Machine-learning estimates, not calculations

Pnnm InS(100) deposited on Amm2 BaTiO₃(010) was studied in ML-predicted r2SCAN+rVV10, where its ideal work of separation (W_sep) equals 0.6 J/m².